Values estimated by a neural network for materials that may not exist (not first-principles results):

ML-r²SCAN, quasi-harmonic to first order run on Ta5Os in R-3 finished: direction-averaged linear expansion coefficient αL(300 K) computed with the r2SCAN functional = 5.5 ×10⁻⁶ K⁻¹